Surrogate-model predictions

[ML-estimated HSE06] monoclinic HfO2 (P21/c), one Li atom in place of a host Hf atom and a single Ca atom replacing Hf side by side: reaction energy gain for Ca_Hf(-2) + Li_Hf(-1) → Ca_Hf–Li_Hf(-3) = 0.52 eV
[surrogate HSE06] diamond, 1NN complex of interstitial F with the Ga-on-C substitution: reaction energy gain for Ga_C(-1) + F_i(-1) → Ga_C–F_i(-2) = -1.14 eV
[ML-predicted HSE06] 3C-SiC (F-43m), substitutional Be on the C site and P on the Si sublattice side by side: pair binding energy (Be_C(-2) + P_Si(+1) → Be_C–P_Si(-1)) = 1.97 eV
[estimated HSE06] wurtzite AlN (P63mc), Se_N substitutional defect adjacent to substitutional Ti on the Al site: binding energy (positive if they attract) (Se_N(+1) + Ti_Al(+1) → Se_N–Ti_Al(+2)) = -0.43 eV
[surrogate HSE06] alpha-quartz SiO2, complex of substitutional Zr on the Si sublattice and a Si atom at an interstitial site: binding energy (attraction positive) for Zr_Si(0) + Si_i(0) → Zr_Si–Si_i(0) = 0.98 eV
[estimated HSE06] β-Ga2O3 (C2/m), interstitial Be next to interstitial Ga: binding energy (positive if they attract) (Be_i(+2) + Ga_i(+3) → Be_i–Ga_i(+5)) = -1.47 eV
[ML-predicted HSE06] h-BN (P63/mmc), nearest-neighbor pair of a Co_i interstitial and Si substituting for B: energy lowering upon pairing, Si_B(0) + Co_i(+1) → Si_B–Co_i(+1) = 0.85 eV
[ML-predicted HSE06] θ-Al2O3, substitutional Na on the Al sublattice paired with Ta replacing an Al atom: binding energy (positive if they attract) (Na_Al(-2) + Ta_Al(+1) → Na_Al–Ta_Al(-1)) = 1.19 eV
[ML-predicted HSE06] ceria (CeO2) (Fm-3m), Mg_Ce-V_O pair: binding energy with pair and constituents neutral = 4.78 eV
[estimated HSE06] zinc-blende GaAs (F-43m), B on Ga's site next to La on Ga's site: binding energy (positive if they attract) (Fermi level at mid-gap) = 0.28 eV
[ML-HSE06] zinc-blende CdTe, Ba on Cd's site next to interstitial Co: binding energy with the Fermi level at the conduction band's bottom = 0.1 eV
[ML-predicted HSE06] cubic ZnTe, S_Te-C_i complex: fixed-charge binding energy (q = +2) = 0.73 eV
[ML-predicted HSE06] monoclinic ZrO2, nearest-neighbour configuration of the Ag_Zr substitutional defect and Sb substituting for Zr: binding energy (positive if they attract) (between neutral defects) = 3.39 eV
[ML-estimated HSE06] β-Si3N4, vacancy on the Si sublattice in the first coordination shell of S substituting for N: E_B (neutral) = 7.46 eV
[ML-estimated HSE06] rutile (TiO2), nearest-neighbour pair of O substituting for Ti and the F interstitial: binding energy in the neutral charge state = 1.3 eV
[estimated HSE06] bulk 2H-WS2, nearest-neighbor pair of an extra, interstitial Cl atom and Nb at a W site: complex binding energy for total charge 0 = 0.93 eV
[surrogate HSE06] zinc-blende GaSb, Y on Ga's site next to a vacancy of Sb: reaction energy gain for Y_Ga(0) + v_Sb(+1) → Y_Ga–v_Sb(+1) = 0.71 eV
[ML-predicted HSE06] diamond-cubic Ge (Fd-3m), S_Ge-Co_i complex: binding energy in the neutral charge state = 0.74 eV
[ML-predicted HSE06] zinc-blende InP, nearest-neighbor pair of tellurium in place of one phosphorus atom and a phosphorus atom occupying an indium site: binding energy (attraction positive) for P_In(+2) + Te_P(+1) → P_In–Te_P(+3) = -0.8 eV
[ML-estimated HSE06] α-GaN, Hf occupying one Ga site and Hf occupying one Ga site side by side: binding energy of the complex formed via Hf_Ga(+1) + Hf_Ga(+1) + e⁻ → Hf_Ga–Hf_Ga(+1) = -0.17 eV
[ML-DFT-HSE06] diamond cubic Si (Fd-3m), Sb on Si's site next to interstitial vanadium (V, which isn't a vacancy): association energy (positive = bound) for Sb_Si^{+} + vanadium_i^{0} + e⁻ -> (Sb_Si–vanadium_i)^{0} = 0.34 eV
[ML-HSE06] Hf0.5Zr0.5O2 in hafnia's polar orthorhombic form, with Hf and Zr in alternate (001) planes, single N atom replacing O and Li at a site normally held by Hf side by side: binding energy (positive if they attract) (Fermi level at the conduction band's bottom) = -0.8 eV
[ML-predicted HSE06] rutile SnO2 (P42/mnm), nearest-neighbor pair of lithium substituting for tin and carbon in place of one oxygen atom: association energy for C_O(+4) + Li_Sn(-2) → C_O–Li_Sn(+2) = 6.5 eV
[estimated HSE06] periclase (MgO), one K atom in place of a host Mg atom next to Mn occupying one Mg site: binding energy evaluated at the conduction band's bottom = -0.25 eV
[ML-estimated HSE06] zinc-blende SiGe (F-43m), gallium at a silicon site next to tungsten in place of one germanium atom, an ordered alloy: binding energy (positive if they attract) (Ga_Si(-1) + W_Ge(+2) → Ga_Si–W_Ge(+1)) = 0.99 eV
[surrogate HSE06] bulk 2H-WSe2, Ta_W substitution beside Mg replacing a W atom: reaction energy gain for Mg_W(-3) + Ta_W(-1) → Mg_W–Ta_W(-4) = -1.31 eV
[ML-predicted HSE06] zinc-blende ZnS, Cl_S-Cl_i pair: binding energy (positive if they attract) (Cl_S(+1) + Cl_i(+1) → Cl_S–Cl_i(+2)) = -0.15 eV
[ML-predicted HSE06] wurtzite ZnO, C at a site normally held by Zn with a single Mg atom replacing Zn as its nearest neighbour: binding energy in the neutral charge state = 0.24 eV
[ML-estimated HSE06] InGaZnO4 (P2/m), Hf_In-Si_O pair, an ordered alloy: neutral complex dissociation energy = 1.02 eV
[surrogate HSE06] zinc-blende GaP, single Ge atom replacing Ga in the first coordination shell of Re on the Ga sublattice: energy gain upon Ge_Ga(+1) + Re_Ga(+2) → Ge_Ga–Re_Ga(+3) = -0.65 eV
[ML-HSE06] rhombohedral LaAlO3, Cu interstitial next to the La vacancy: binding energy (positive if they attract) (v_La(0) + Cu_i(+2) → v_La–Cu_i(+2)) = 2.6 eV
[ML-predicted HSE06] bixbyite In2O3 (Ia-3), O_i interstitial beside the indium vacancy: binding energy (Fermi level at the host's own trapped hole's level) = 0.85 eV